Estimates from a network trained on simulations for possibly hypothetical materials (not simulated directly)

Crystal, Space group, System, Functional, Remark, Ionization energy [eV]
Nb2N3F, Amm2, (131) slab, ML-r2SCAN, -, 6.4
Pt3Mg2O8, P4_332, (110) slab, ML-r2SCAN, -, 6.0
CrAl9NbSc3O22, R-3, (21-31) slab, ML-r2SCAN+rVV10, -, 5.7
Au3Cs3P2, R-3m, (10-17) slab, ML-r2SCAN, -, 2.5
Cu3YTe3, R-3, (10-17) slab, ML-r2SCAN, -, 4.6
GaS, Pnnm, (110) surface, ML-r2SCAN, -, 6.1
ordered AsI0.75Br0.25O, P2, (001) slab, ML-r2SCAN+rVV10, -, 6.2
calcium orthotellurate, P2_1/c, (011) slab, ML-r2SCAN, -, 4.6
CaCuF4, I4/mcm, (100) slab, ML-r2SCAN+U+rVV10, -, 8.2
PdMgO3, R3c, (11-20) slab, ML-r2SCAN+rVV10, -, 6.7
Sc2CaS4, R-3m, (0001) slab, ML-r2SCAN+rVV10, -, 7.3
SnO, Ibam, (100) surface, ML-r2SCAN, -, 5.0
Pu2PaNa3N6, C2/m, (001) slab, ML-r2SCAN, -, 1.9
Ba2Sr3PbSe5S6, F-43m, (100) surface, ML-r2SCAN, -, 4.8
potassium bismuth sulfide, C2/m, (111) slab, ML-r2SCAN, -, 4.5
HfK2RbCsO4, Ima2, (112) slab, ML-r2SCAN+rVV10, -, 2.6
Mn2Pr3S8I, C2/c, (20-1) slab, ML-r2SCAN+rVV10, 4f levels left out, 5.8
ordered Sn0.25Si0.75O2, Immm, (110) slab, ML-r2SCAN, -, 7.9
Al3SO2F3, R-3, (10-14) slab, ML-r2SCAN, -, 6.9
Hf2PdS4, C2/m, (001) slab, ML-r2SCAN, -, 5.4
cadmium metavanadate, P2_1/c, (011) slab, ML-r2SCAN, -, 7.8
ZnTbB5O10, P2_1/c, (100) slab, ML-r2SCAN, 4f levels left out, 7.0
CuGdCaSe2S, Cmcm, (010) slab, ML-r2SCAN+rVV10, -, 3.7
InGa31O48, R3, (0001) surface, ML-r2SCAN, -, 7.0
Fe2Tl3S4, Pnma, (100) slab, ML-r2SCAN+rVV10, -, 4.6
YGd3Rb4Si4O16, C2, (10-1) slab, ML-r2SCAN, -, 4.8
SnTiO4, Cmcm, (112) slab, ML-r2SCAN, -, 7.6
Ca4Sb2Te, I-42d, (111) slab, ML-r2SCAN+rVV10, -, 4.0
PaBa2RbO5, Immm, (101) slab, ML-r2SCAN, -, 3.6
FeBeBO4, I2_12_12_1, (110) slab, ML-r2SCAN, -, 6.4
barium peroxide, Pa-3, (110) slab, ML-r2SCAN, -, 3.0
AgNa3O2, R-3c, (11-20) slab, ML-r2SCAN, -, 2.8